orthorhombic Ta9GaNiSn (Pmmn) / ML-HSE06 hybrid DFT / estimated band gap 0.00 eV
tetragonal Mo3CrRh4 (I4/mmm) / ML-HSE06 hybrid DFT / estimated band gap 0.00 eV
monoclinic Cs14Na8Sc7BrCl42 (Cm) / ML-DD-RSH-CAM with spin-orbit coupling / estimated band gap 7.30 eV
triclinic Mg7Hg8CdS16 (P-1) / ML-HSEsol / estimated band gap 2.22 eV